Estimated by a model fitted to DFT

m-HfO₂, interstitial hydrogen atom complexed with hafnium-site zirconium (Hᵢ–Zr_Hf)
functional: ML-HSE
binding energy Eb for Zr_Hf× + Hᵢ′ → (Zr_Hf–Hᵢ)′ (> 0 is attractive): 0.11 eV

wurtzite AlN in P63mc, Li on Al's site next to interstitial O
functional: ML-estimated HSE
binding energy Eb for Fermi energy at the conduction band edge (> 0 is attractive): -1.38 eV

α-Al₂O₃ in R-3c, interstitial chromium atom complexed with oxygen-site tellurium (Crᵢ–Te_O)
functional: surrogate HSE
binding energy Eb for Fermi energy at mid-gap (> 0 is attractive): 0.56 eV

monoclinic O₂Zr, interstitial hydrogen atom complexed with zirconium-site zinc (Hᵢ–Zn_Zr)
functional: surrogate HSE
binding energy Eb for Fermi energy at mid-gap (> 0 is attractive): 1.08 eV

β-Ga₂O₃ in C2/m, gallium-site yttrium complexed with gallium-site barium (Y_Ga–Ba_Ga)
functional: estimated HSE
binding energy Eb for Fermi energy at mid-gap (> 0 is attractive): 0.14 eV

4H-CSi, interstitial chromium atom complexed with interstitial carbon (Crᵢ–Cᵢ)
functional: ML-estimated HSE
binding energy Eb for Cᵢ′ + Crᵢ× → (Cᵢ–Crᵢ)′ (> 0 is attractive): 2.86 eV

c-Si, boron on a lattice site complexed with arsenic on a lattice site (B_Si–As_Si)
functional: estimated HSE
binding energy Eb for As_Si• + B_Si′ → (As_Si–B_Si)× (> 0 is attractive): 0.37 eV

ordered Hf₀.₅Zr₀.₅O₂ in Pc, hafnium-site silicon complexed with zirconium-site boron (Si_Hf–B_Zr), atomically ordered alloy
functional: ML-predicted HSE
binding energy Eb for B_Zr′ + Si_Hf′′ → (B_Zr–Si_Hf)′′′ (> 0 is attractive): 0.49 eV

alpha-quartz O₂Si in P3₂21, silicon-site yttrium complexed with silicon-site aluminum (Y_Si–Al_Si)
functional: ML-estimated HSE
binding energy Eb for Al_Si• + Y_Si• → (Al_Si–Y_Si)•• (> 0 is attractive): 1.41 eV